C17H40P8O10 (C2, monoclinic) / ML-r2SCAN+rVV10 / m_h* 16 m_e
H3C3Xe3N2O (P21, monoclinic) / ML-r2SCAN+rVV10 / m_h* 3.0 m_e